Estimates from a network trained on simulations for known or invented materials (not simulated directly)

Within ML-r2SCAN+U, NbW$_{3}$(PO$_{4}$)$_{6}$ in P1 is found to have a C$_{13}$ of 50 GPa.
Within ML-r2SCAN meta-GGA, ordered Ba$_{0.5}$Ca$_{0.5}$FeCoP$_{2}$ in P$\bar{3}$m1 is found to have a C$_{13}$ of 45 GPa.
PoTeSe in P2$_{1}$/m was studied in ML-r2SCAN meta-GGA, where its C$_{13}$ equals 17 GPa.
Within ML-r2SCAN+rVV10, MgCd$_{2}$S$_{3}$ in P2$_{1}$2$_{1}$2$_{1}$ is found to have a C$_{13}$ of 46 GPa.